# Output of a DFT surrogate for materials that may not exist (not simulated directly)

ML-r²SCAN with HSE06 band edges run on SiGe (001)–PdGa5 interface (remark: this method failed a lab check) finished: n-SBH = 0.80 eV
ML-r²SCAN with HSE06 band edges run on Yb3Si5 on BP(110) (remark: this method failed a lab check) finished: n-SBH = 1.34 eV
ML-r²SCAN with HSE06 band edges run on 4H-SiC (0001)–nickel diantimonide interface (remark: this method failed a lab check) finished: n-SBH = 1.35 eV
ML-r²SCAN with HSE06 band edges run on zinc oxide (0001)–rhenium trioxide interface (remark: this method failed a lab check) finished: n-SBH = 0.37 eV
ML-r²SCAN with HSE06 band edges run on indium phosphide (001)–BePd interface (remark: this method failed a lab check) finished: n-SBH = 0.38 eV
ML-r²SCAN with HSE06 band edges run on silicon (001)–PtSn4 interface (remark: this method failed a lab check) finished: n-SBH = 0.63 eV
ML-r²SCAN with HSE06 band edges run on aluminum nitride (000-1)–ZrRuSi interface (remark: this method failed a lab check) finished: n-SBH = 2.37 eV
ML-r²SCAN with HSE06 band edges run on VCo2Ga on SiGe(001) (remark: this method failed a lab check) finished: n-SBH = 0.64 eV